Machine-learning estimates, not calculations

With estimated HSE06, we obtain for the 1NN complex of one F atom in place of a host C atom with an extra K atom between lattice sites in 4H-SiC a binding energy associated with F_C(-1) + K_i(+1) → F_C–K_i(0) of 1.92 eV.